Estimates from a network trained on simulations for known or invented materials (not calculations)

With ML-r²SCAN, we obtain for a (101)-oriented surface of RuSb2 (Pnnm) a ΔE_CO* (r2SCAN) of -2.00 eV.
Calculations on CdLa2Te4 (Fd-3m) with ML-r²SCAN yield a shear modulus of elasticity of 11.3 GPa.
With ML-r²SCAN+rVV10, we obtain for amorphous C58H20Lu12N10 at 1.704 g/cm³ (remark: a learned potential made the glass) a formation energy per atom (E_form) of -0.20 eV/atom.
With ML-r²SCAN, we obtain for a (001)-oriented surface of Al4GdNd3O12 (Pm) (remark: 4f levels left out) an E_vac − E_VBM of 6.04 eV.